Machine-learning estimates, not calculations

P63/mmc Hf3Al3C5(0001) on R-3c CaCO3(0001) by ML-estimated r²SCAN+rVV10 (remark: this method failed a lab check: work of separation) → W_sep 1.4 J/m²